ML-DFT (r2SCAN) predicts that ZrNi2Al (P4/mmm) has a cohesive energy (E_coh) of 5.17 eV atom⁻¹.

ML-DFT (r2SCAN) predicts that LaK2InF8 (P2/m, no. 10) has a single-crystal elastic constant C44 of 20.9 GPa.